Predictions of a model fitted to DFT for possibly hypothetical materials (not simulated directly)

ML-HSE run on Hg2BaSe3 (100) surface (No. 36), from the bulk band edges finished: IP = 5.50 eV
ML-r2SCAN+rVV10 run on cubic ScN(100) covered by tetragonal MgGeAs2(110) (remark: this method failed a lab check) finished: work of separation per unit area = 0.72 J m⁻²
ML-r²SCAN run on TaWAg4 (Cmmm) finished: bulk elastic modulus = 142 GPa
ML-r2SCAN+rVV10 with HSE06 band edges run on AgC6F5 (No. 63), Br substituting for F, under the most favorable growth conditions for the defect (remark: further charges may be stable) finished: defect formation energy E^f for a mid-gap Fermi level = 0.86 eV
ML-HSE run on Ba3TiS5 (I4/mcm), Cr on Ti's site (remark: further charges may be stable) finished: (0/−) level relative to the valence band maximum = 0.98 eV
ML-r2SCAN+rVV10 with HSE06 band edges run on Au(100) contact to ML HfS2 (remark: this method failed a lab check) finished: electron barrier height = 0.33 eV
ML-r2SCAN+rVV10 with HSE06 band edges run on P63/mmc La(0001) on P-43m Cu3NbS4(110) (remark: this method failed a lab check) finished: electron barrier height = 0.64 eV
ML-r2SCAN+rVV10 with HSE06 band edges run on Pmmn CrSBr(001) on I41/amd ZrSiO4(100) finished: valence band offset Ev(CrSBr) − Ev(ZrSiO4) = 1.87 eV
ML-r²SCAN run on VCrP8Pd2 (P1) finished: αV/3 at 300 K = 8.0 ×10⁻⁶ K⁻¹
ML-r²SCAN run on GaCrS (No. 129) finished: E_f = -0.41 eV atom⁻¹
ML-r²SCAN run on Lu3CeO5N (Cmc21), (110) surface finished: specific surface energy = 1.14 J m⁻²
ML-GW (G0W0@r2SCAN) run on Cs2PO3F (No. 62) finished: predicted energy gap = 8.16 eV
ML-r²SCAN run on PdCu2AgAu (No. 12) finished: ωp = 6.64 eV
ML-r²SCAN run on CoRuIr2 (P4/mmm) finished: electron-phonon resistivity at 300 K = 11.8 uOhm cm
ML-r2SCANh run on Ce3TaNbSb3S14 (No. 9) finished: high-frequency relative permittivity = 8.01
an ML model of a dielectric-dependent hybrid+SOC run on SrZr0.5Ti0.5O3/PbTiO3 on PbZr0.5Hf0.5O3(001) (remark: this method failed a lab check) finished: valence band offset Ev(SrZr0.5Ti0.5O3) − Ev(PbTiO3) = -1.13 eV
ML-r2SCAN+rVV10 run on K2YPaTl3Cl12 (No. 3) finished: E_f = -2.03 eV atom⁻¹
ML-r2SCAN+rVV10 with HSE06 band edges run on P4/nmm LaSF(001) on Fm-3m PbS(100) finished: valence band offset Ev(LaSF) − Ev(PbS) = -1.98 eV
ML-HSE06, on the structure from r2SCAN run on Cs6Np3Nb3O12(BO3)4 (No. 189) finished: high-frequency dielectric constant (HSE06) = 3.52
ML-r²SCAN run on amorphous In38Al24Si23Sn15 oxide (remark: a learned potential made the glass) finished: static k value = 10.9
ML-r²SCAN run on Mn3CuBi6 (No. 6) finished: E_f = 0.04 eV atom⁻¹
ML-HSE run on CsBaLu2B3S9 (No. 154) finished: predicted energy gap = 3.60 eV
an ML model of a dielectric-dependent hybrid+SOC run on junction between SrSn0.5Hf0.5O3 and Pb0.5Sr0.5HfO3 (substrate: SrHfO3(001)) (remark: this method failed a lab check) finished: conduction band offset Ec(Sr0.5Pb0.5HfO3) − Ec(SrHf0.5Sn0.5O3) = -1.05 eV
ML-r2SCAN+rVV10 run on Re(0001) contact to ML PdSe2 finished: unrelaxed separation energy per unit area = 4.02 J m⁻²